Machine-learning estimates, not calculations

- monoclinic Co2Al9(001)/cubic BaZrO3(110) interface: ML-predicted r2SCAN+rVV10 (remark: this method failed a lab check: work of separation) work of separation 1.6 J/m²
- β-W(100)/rhombohedral SrSn2As2(0001) interface: ML-predicted r2SCAN+rVV10 work of separation 2.4 J/m²
- hexagonal InN(11-20)/orthorhombic YCuS2(100) interface: ML-predicted r2SCAN+rVV10 work of separation 1.1 J/m²
- F-43m CdS(100) on Pnma CaZrO3(010): ML-predicted r2SCAN+rVV10 work of separation 1.2 J/m²
- cubic RbCaF3(100)/cubic CuCl(110) interface: ML-predicted r2SCAN+rVV10 work of separation 0.2 J/m²
- bcc Mo(110)/hexagonal YB2(10-11) interface: ML-predicted r2SCAN+rVV10 work of separation 3.5 J/m²
- hexagonal Ti3Se4(11-20)/rock-salt PaN(100) interface: ML-predicted r2SCAN+rVV10 work of separation 1.3 J/m²
- vacancy-ordered double perovskite Cs2ZrCl6(100)/monoclinic TaON(100) interface: ML-predicted r2SCAN+rVV10 work of separation 0.3 J/m²
- Pmmn RuB2(001) on P4/mmm FePt(001): ML-predicted r2SCAN+rVV10 work of separation 4 J/m²
- Fd-3m MgCu2(100) on Pm-3m LaSn3(110): ML-predicted r2SCAN+rVV10 work of separation 2 J/m²
- Pnma Pd3B(010) on Pnma Ca2Si(001): ML-predicted r2SCAN+rVV10 (remark: this method failed a lab check: work of separation) work of separation 2.4 J/m²
- cubic CsAu(110)/orthorhombic GeS(001) interface: ML-predicted r2SCAN+rVV10 work of separation 0.6 J/m²
- Fm-3m Co(111) on R-3m SnSb2Te4(0001): ML-predicted r2SCAN+rVV10 (remark: this method failed a lab check: work of separation) work of separation 1.3 J/m²
- cubic ScAl3(100)/trigonal SrZn2As2(10-11) interface: ML-predicted r2SCAN+rVV10 (remark: this method failed a lab check: work of separation) work of separation 1.2 J/m²
- monoclinic HfTe3(001)/tetragonal Nb5Te4(110) interface: ML-predicted r2SCAN+rVV10 work of separation 0.4 J/m²
- P-3m1 SrMg2N2(0001) on P-3m1 Nd2O2S(0001): ML-predicted r2SCAN+rVV10 work of separation 0.8 J/m²
- cubic ScAs(100)/rhombohedral Zr3O(10-11) interface: ML-predicted r2SCAN+rVV10 work of separation 2.1 J/m²
- monoclinic ZrTe3(001)/PbFCl-type BaHBr(001) interface: ML-predicted r2SCAN+rVV10 (remark: this method failed a lab check: work of separation) work of separation 0.2 J/m²
- I-4 Cu2ZnSnSe4(001) on P4/nmm PrOCl(001): ML-predicted r2SCAN+rVV10 work of separation 0.5 J/m²
- hexagonal Tc(10-10)/cubic LiI(110) interface: ML-predicted r2SCAN+rVV10 (remark: this method failed a lab check: work of separation) work of separation 0.8 J/m²
- hexagonal WB2(0001)/α-MoB(001) interface: ML-predicted r2SCAN+rVV10 work of separation 6 J/m²
- Fm-3m BaF2(111) on P4/nmm SnO(001): ML-predicted r2SCAN+rVV10 work of separation 0.3 J/m²
- rhombohedral LiPb(01-12)/trigonal La2O3(01-11) interface: ML-predicted r2SCAN+rVV10 (remark: this method failed a lab check: work of separation) work of separation 0.7 J/m²
- Pnma Cr3C(001) on Cmcm TiSi2(001): ML-predicted r2SCAN+rVV10 work of separation 4.7 J/m²